All values below are estimates from a machine-learned model of what the named method would give, not calculations or measurements. Some random noise has been added.

Entry for an overlayer of Ta(110) on TiSi2(010) (C54 structure) with B at a dose of 2.5e14 cm^-2 at the buried interface (remark: this method has passed no lab check, and failed one on pairs that react): estimated r2SCAN+rVV10 relaxed adhesion energy (work per area to split the interface, minimized over which surface keeps the impurity) = 4.53 J/m2.
Checked the estimated r2SCAN relaxed work of separation for the NiAl(110)/Li2O(110) (antifluorite structure) interface with S at an areal density of 13.6 nm^-2 (remark: not checked against measurements) and got 0.46 J/m².
For the work of separation (relaxed, with the impurity staying on whichever surface gives the lower energy) of W(110)/Mo-ended Mo2B(001) (CuAl2 structure) with 9.8 C atoms per square nanometre between film and substrate (remark: not checked against measurements), estimated r2SCAN yields 5.3 J/m².
At the estimated r2SCAN level, the work of separation (relaxed separated slabs minus the joined interface, per unit area, with the impurity on its preferred side) for Si-ended 312 MAX-type Ti3SiC2(0001) covered first with N impurities at 1.1e15 cm⁻² and then with Sn(100) (remark: not checked against measurements) is about 0.2 J/m².
Method: estimated r2SCAN; property: work of separation (relaxed separated slabs minus the joined interface, per unit area, with the impurity on its preferred side); structure: the interface between Sc(0001) and sinoite-type Si2N2O(110) containing 1.3e15 atoms/cm² of N (remark: not checked against measurements); value: 1.88 J/m2.
If you need the relaxed separation work for Au(111) on SnO2(110) (rutile structure) with C at a coverage of 2/3 ML between them (remark: this method failed a lab check: a work of adhesion's change between two substrates), estimated r2SCAN+rVV10 gives 0.6 J/m2.
If you need the relaxed work of adhesion for Cd(0001) on scheelite-type BaWO4(001) with Zr at a coverage of 1/4 ML where the two meet (remark: this method failed a lab check: a work of adhesion's change between two substrates), estimated r2SCAN+rVV10 gives 0.9 J/m2.
The estimated r2SCAN functional places the relaxed film-substrate work of separation for the interface between Ag(001) and rock salt-type HfC(001) containing 14.0 H atoms per square nanometre (remark: not checked against measurements) at about 1.13 J/m².
The estimated r2SCAN+rVV10 relaxed work of adhesion for the Ag(111)-on-N-ended Ta2N(11-21) (ε-Fe2N structure) interface carrying Zr at an areal density of 6.9 nm^-2 (remark: this method has passed no lab check, and failed one on pairs that react) is 2.5 J/m2.
For an interface holding Cl at a coverage of 1 ML between Tl(0001) and NbB(111) (CrB structure) (remark: this method has passed no lab check, and failed one on pairs that react), estimated r2SCAN+rVV10 gives the relaxed work of separation as 0.6 J/m2.
For the Pd(001)/baddeleyite-type ZrO2(-111) stack with 3.4e14 P atoms per square centimetre between the layers (remark: this method failed a lab check: a work of adhesion's change between two substrates), the estimated r2SCAN+rVV10 relaxed separation energy per unit area is 0.9 J/m2.
